La₃TaPd₁₂ in P4/mmm, No. 123 / ML-r²SCAN / ε2 at 1 eV excluding the intraband (Drude) term: 8.5
ZrSc₂Pd₁₅ in Cmmm, No. 65 / ML-r²SCAN / ε2 at 1 eV excluding the intraband (Drude) term: 31.0